Calculated results with some random noise added

When the 1NN complex of an empty O lattice site with Zr substituting for Si in α-quartz SiO2 is calculated with approximate HSE06, the reaction energy gain for Zr_Si(-1) + v_O(0) → Zr_Si–v_O(-1) is 1.22 eV.
We ran approximate HSE06 on a complex of a vacant O site and the Si vacancy at nearest-neighbour separation in hafnon, HfSiO4 (remark: the host may rearrange around v_O–v_Si(+1); v_O–v_Si can rearrange into a lower defect; v_Si can rearrange into a lower defect) and found that its binding energy (positive if they attract) (v_O(+2) + v_Si(-1) → v_O–v_Si(+1)) is 4.03 eV.